# Machine-learning estimates for real and hypothetical materials

Compound; Symmetry; System; Functional; Remark; Result
Cl2 N1 P1 Si2; P3, No. 143; Cl-site O; an ML model of the study of a defect (r2SCAN+rVV10, against HSE06's band edges, with one trapped carrier's self-interaction removed); further charges may be stable; formation energy of the defect with the Fermi level at mid-gap, under growth conditions that favour it 1.8 eV
Cs6Mn3Nb2CoN8; P21; interstitial N, in the growth that favours it most; ML-r2SCAN with HSE06 band edges; further charges may be stable; midgap formation energy 1.6 eV
O2 S1 Te1 Th2; P4/nmm, No. 129; H in an interstitial position; an ML model of the study of a defect (r2SCAN+rVV10, against HSE06's band edges); further charges may be stable; formation energy of the defect with the Fermi level at mid-gap, under growth conditions that favour it 1.6 eV
K2 S1 Sb4 Se2 Sr8; Cmce, No. 64; S-site N; an ML model of the study of a defect (r2SCAN+rVV10, against HSE06's band edges, with one trapped carrier's self-interaction removed); further charges may be stable; formation energy of the defect with the Fermi level at mid-gap, under growth conditions that favour it 0.8 eV
Cd2 Hg1 Se1 Te2; Cmc21, No. 36; Se-site F, at the defect's most favorable μ limit; ML-r2SCAN+rVV10 with HSE06 band edges; further charges may be stable; midgap formation energy 1.0 eV
Cr1 La2 Sc1 Se6; P21/c, No. 14; Sc-site Mg, at the defect's most favorable μ limit; ML-r2SCAN+rVV10 with HSE06 band edges; further charges may be stable; midgap formation energy 0.0 eV
Nb1 O6 Ra2 Y1; Fm-3m, No. 225; Y-on-Nb antisite defect, at the defect's most favorable μ limit; ML-r2SCAN with HSE06 band edges; further charges may be stable; midgap formation energy -0.5 eV
Ca4 Nb2 O9; P63/m, No. 176; vacant O site, at the defect's most favorable μ limit; ML-r2SCAN with HSE06 band edges; further charges may be stable; midgap formation energy -0.1 eV
Ga2 Te4 Zn1; I-4, No. 82; native Te interstitial, at the defect's most favorable μ limit; ML-r2SCAN+rVV10 with HSE06 band edges; further charges may be stable; midgap formation energy 2.3 eV
Ca2SnO4; I4/mmm; interstitial Ca, in the growth that favours it most; ML-r2SCAN with HSE06 band edges; further charges may be stable; midgap formation energy 1.7 eV
Ca1 Ge1 O3; Pm-3m, No. 221; O-site Sb, at the defect's most favorable μ limit; ML-r2SCAN with HSE06 band edges; further charges may be stable; midgap formation energy 5.7 eV
Bi1 In1 S3; P21/m, No. 11; In-site Ge, at the defect's most favorable μ limit; ML-r2SCAN+rVV10 with HSE06 band edges; further charges may be stable; midgap formation energy 0.2 eV
Ag2 In2 S5 Zn1; Cm, No. 8; H in an interstitial position; an ML model of the study of a defect (r2SCAN, against HSE06's band edges); further charges may be stable; formation energy of the defect with the Fermi level at mid-gap, under growth conditions that favour it 1.0 eV
Cu2ZnSiSe4; P-42m; interstitial H; an ML model of the study of a defect (r2SCAN, against HSE06's band edges); further charges may be stable; formation energy of the defect with the Fermi level at mid-gap, under growth conditions that favour it 1.8 eV
C4H6F4O2; P21/c, No. 14; F-on-C antisite defect, at the defect's most favorable μ limit; ML-r2SCAN with HSE06 band edges; further charges may be stable; midgap formation energy 2.4 eV
Ni1 S2 Sr1; Cmcm, No. 63; native S interstitial, at the defect's most favorable μ limit; ML-r2SCAN+rVV10 with HSE06 band edges; further charges may be stable; midgap formation energy 1.0 eV
Bi2 O4 Sr1; C2/m, No. 12; Sr-site Zr, at the defect's most favorable μ limit; ML-r2SCAN with HSE06 band edges; further charges may be stable; midgap formation energy 0.5 eV
Li1 Ra1 Sb1; R3, No. 146; Cu in an interstitial position, at the defect's most favorable μ limit; ML-r2SCAN+rVV10 with HSE06 band edges; further charges may be stable; midgap formation energy 1.1 eV
Nb3OBr7; P3m1; O vacancy, in the growth that favours it most; ML-r2SCAN+rVV10 with HSE06 band edges; further charges may be stable; midgap formation energy 1.4 eV
O2 Sn1; P42/mnm, No. 136; Sn-site Co; an ML model of the study of a defect (r2SCAN, against HSE06's band edges); further charges may be stable; formation energy of the defect with the Fermi level at mid-gap, under growth conditions that favour it 2.0 eV
Ca2 O3 Sr1; P-3m1, No. 164; H in an interstitial position; an ML model of the study of a defect (r2SCAN, against HSE06's band edges); further charges may be stable; formation energy of the defect with the Fermi level at mid-gap, under growth conditions that favour it 1.3 eV
alpha-Ge3N4; -; vacant N site, at the defect's most favorable μ limit; ML-r2SCAN with HSE06 band edges; further charges may be stable; midgap formation energy 2.4 eV
Bi2 Hg1 Se4; Fd-3m, No. 227; vacant Se site, at the defect's most favorable μ limit; ML-r2SCAN with HSE06 band edges; further charges may be stable; midgap formation energy 0.3 eV
Ca1 H2; Pnma, No. 62; Ca-site Na, at the defect's most favorable μ limit; ML-r2SCAN with HSE06 band edges; further charges may be stable; midgap formation energy 1.3 eV
Ag2CdSiTe4; I-42m; interstitial H, in the growth that favours it most; ML-r2SCAN+rVV10 with HSE06 band edges; further charges may be stable; midgap formation energy 1.6 eV
Al1 Au1 Te2; Ibam, No. 72; Te-site N, at the defect's most favorable μ limit; ML-r2SCAN+rVV10 with HSE06 band edges; further charges may be stable; midgap formation energy 3.0 eV
O5 Ta2; C2/c, No. 15; Ta-site W, at the defect's most favorable μ limit; ML-r2SCAN with HSE06 band edges; further charges may be stable; midgap formation energy -0.4 eV
Ba1 Bi1 Eu2 Na3 Sb2; Amm2, No. 38; H in an interstitial position; an ML model of the study of a defect (r2SCAN, against HSE06's band edges); further charges may be stable; formation energy of the defect with the Fermi level at mid-gap, under growth conditions that favour it 0.8 eV
Ba3 O8 P2; R-3m, No. 166; O-site Cl; an ML model of the study of a defect (r2SCAN, against HSE06's band edges); further charges may be stable; formation energy of the defect with the Fermi level at mid-gap, under growth conditions that favour it 2.7 eV
As2 Hg1 S4; P1, No. 1; Hg-site La, at the defect's most favorable μ limit; ML-r2SCAN with HSE06 band edges; further charges may be stable; midgap formation energy 1.3 eV
Cu1 In1 S4 Zn2; I-42m, No. 121; In-site Mg, at the defect's most favorable μ limit; ML-r2SCAN with HSE06 band edges; further charges may be stable; midgap formation energy 0.2 eV
MgZn3Se4; P-43m; Ga on Mg's site, in the growth that favours it most; ML-r2SCAN with HSE06 band edges; further charges may be stable; midgap formation energy -0.3 eV